Rough figures, taken from calculations and perturbed at random

3C-SiC, Al substituting for Si adjacent to B at a site normally held by Si
functional: approximate HSE06
0/-1 ionization level above the VBM: 0.02 eV

rhombohedral LaAlO3, nearest-neighbor pair of strontium replacing a lanthanum atom and substitutional magnesium on the aluminum sublattice
functional: approximate HSE06
remark: the host may rearrange around Mg_Al–Sr_La(+2); the host may rearrange around Mg_Al–Sr_La(+1)
+2/+1 thermodynamic level (from VBM): 0.35 eV

monoclinic HfO2, nearest-neighbour configuration of the Ti-on-Hf substitution and the Lu_Hf substitutional defect
functional: approximate HSE06
ε(-1/-2) − E_V: 3.54 eV

diamond, complex of Ge replacing a C atom and a P atom occupying a C site
functional: approximate HSE06
remark: at or just beyond a band edge in HSE06
transition level above valence band (0/-1): 5.09 eV

α-quartz SiO2 (P3221), Zr on Si's site next to interstitial O
functional: approximate HSE06
ε(+2/+1) referenced to the valence band edge: 1.34 eV

β-Ga2O3 (C2/m), Fe occupying one Ga site and the Be_Ga substitutional defect on neighbouring sites
functional: approximate HSE06
thermodynamic -1/-2 level above the valence band: 4.03 eV

h-BN, O_N substitutional defect in the first coordination shell of O at a site normally held by N
functional: approximate HSE06
remark: the host may rearrange around O_N–O_N(-2)
location of ε(-1/-2) above the valence band edge: 5.48 eV

cubic Y2O3 (Ia-3), O vacancy
functional: approximate HSE06
remark: at or just beyond a band edge in HSE06
transition level above valence band (-1/-2): 5.59 eV

rock-salt MgO, substitutional Al on the Mg site adjacent to the O monovacancy
functional: approximate HSE06
position of the +2/+1 level above the VBM: 3.02 eV

silicon, Au_Si-Sb_Si complex
functional: approximate HSE06
ε(+1/0) − E_V: 0.41 eV

zinc-blende GaAs, nearest-neighbour configuration of Si on the Ga sublattice and the Cu_Ga substitutional defect
functional: approximate HSE06
remark: at or just beyond a band edge in HSE06
location of ε(+1/0) above the valence band edge: -0.02 eV

Hf0.5Zr0.5O2 in hafnia's polar orthorhombic form, with Hf and Zr in alternate (001) planes, nearest-neighbour configuration of the Ti-on-Hf substitution and Mg substituting for Hf
functional: approximate HSE06
remark: the host may rearrange around Mg_Hf–Ti_Hf(+1)
+1/0 ionization level above the VBM: 0.54 eV

sapphire (Al2O3), nearest-neighbour pair of substitutional Ge on the Al site and Y on the Al sublattice
functional: approximate HSE06
position of the +1/-1 level above the VBM: 5.87 eV

zircon, ZrSiO4, complex of a N_O substitution and substitutional N on the O sublattice
functional: approximate HSE06
transition level above valence band (+1/0): 2.88 eV

cubic BAs (F-43m), Si in place of one B atom beside an As atom occupying a B site
functional: approximate HSE06
ε(+1/0) − E_V: 1.65 eV

cubic In2O3, Zn occupying one In site immediately neighbouring one Al atom in place of a host In atom
functional: approximate HSE06
remark: the host may rearrange around Al_In–Zn_In(+1)
position of the +1/0 level above the VBM: 0.57 eV

SiGe, ordered as zinc blende (the real alloy is random), B on Ge's site next to a vacancy of Ge
functional: approximate HSE06
remark: B_Ge–v_Ge(-2) can rearrange into a lower defect; B_Ge–v_Ge(-3) can rearrange into a lower defect; at or just beyond a band edge in HSE06
transition level above valence band (-2/-3): 0.87 eV

wurtzite GaN, Al_Ga-Mn_Ga pair
functional: approximate HSE06
transition level for 0/-1 relative to the VBM: 1.31 eV

monoclinic ZrO2, H_i-H_i pair
functional: approximate HSE06
transition level above valence band (+2/0): 3.3 eV

wurtzite AlN, B at a site normally held by Al paired with Si on the Al sublattice at nearest-neighbour distance
functional: approximate HSE06
+1/0 ionization level above the VBM: 5.21 eV

β-Si3N4, Hf_Si-V_N complex
functional: approximate HSE06
transition level above valence band (-2/-3): 4.69 eV

zinc-blende ZnTe, Al_Zn-N_Te complex
functional: approximate HSE06
remark: at or just beyond a band edge in HSE06
transition level above valence band (0/-1): 2.39 eV

hafnon, HfSiO4, N on O's site next to Ti on Hf's site
functional: approximate HSE06
location of ε(0/-1) above the valence band edge: 2.05 eV